## orthorhombic Pb5Te (space group Imm2, #44)
ML-r²SCAN results
bulk modulus B: 35.8 GPa

## LiZn2GaSe4 (space group I-4), Si on Ga's site, in the growth that favours it most
ML-r²SCAN with HSE06 band edges results
remark: further charges may be stable
formation energy ΔEf with the Fermi level at the center of the bandgap: 0.23 eV

## GdSi2 contact on β-Ga2O3(100)
ML-r²SCAN results
interfacial energy σ: -2.85 J/m2

## amorphous Si82Ta18 oxynitride with 8% N
ML-HSE06 results
remark: a learned potential made the glass
estimated bandgap with tail states: 4.12 eV